formula	functional	VBO (KTaO3 relative to AlN) [eV]
cubic KTaO3(110)/hexagonal AlN(11-20) heterostructure	ML-r2SCAN+rVV10 with HSE06 band edges	-1.61